compound; symmetry; method; centroid of the phonon DOS [cm-1]
Rb4SmMn3S2ClO14; C2/m; ML-r2SCAN+U; 365
SrAl2P2; P6_3/mmc; ML-r2SCAN meta-GGA; 241